Surrogate-model predictions

Calculations on Zr3AlN(010) deposited on Ti6O(0001) with ML-r2SCAN+rVV10 yield a separation work of 3.79 J m-2.

With ML-r2SCAN+rVV10, we obtain for TaRu(110) deposited on HfSiO4(101) (remark: this method failed a lab check: work of separation) a separation work of 2.21 J m-2.